A machine-learned model estimated all of the following values to approximate the stated functional; they are not calculations or measurements. Some random noise has been added.

Next is a single As atom replacing O and the Cl_O substitutional defect side by side in bixbyite Y2O3, where ML-predicted HSE06 puts the neutral binding energy (referenced to the two isolated neutral defects, positive if pairing is favoured) at about 3.1 eV.
The ML-predicted HSE06 functional places the neutral binding energy (referenced to the two isolated neutral defects, positive if pairing is favoured) for the Sb_S substitutional defect next to a single Co adatom in monolayer WS2 at 1.57 eV.
The ML-predicted HSE06 number for the pair binding energy (neutral charge states, negative if unbound) of the nearest-neighbour pair of an extra Cl atom between lattice sites and an extra Hf atom between lattice sites in zinc-blende BAs is about 1.6 eV.
Our ML-predicted HSE06 estimate of the complex binding energy (sum of the two neutral formation energies minus that of the neutral pair) for the nearest-neighbour configuration of P substituting for O and one C atom in place of a host O atom in wurtzite ZnO is 1.2 eV.
What does ML-predicted HSE06 give for the defect-pair binding energy of the Sc-on-Sr substitution immediately neighbouring the Cd_Ti substitutional defect in SrTiO3 (remark: all defects neutral)? 3.4 eV.
The ML-predicted HSE06 number for the association energy (energy released on pairing, with all species neutral) of the nearest-neighbour pair of Br at a site normally held by Te and an extra Cl atom between lattice sites in zinc-blende ZnTe is about 2.8 eV.
The neutral complex binding energy obtained with ML-predicted HSE06 for AlN (P63mc) containing a single Ag interstitial and the B interstitial as nearest neighbours is about 1.0 eV.
The short answer is that the ML-predicted HSE06 pair binding energy (energy of the isolated neutral defects minus that of the neutral pair) for the Al interstitial and a single Se atom replacing As on neighbouring sites in zinc-blende BAs is about 0.1 eV.
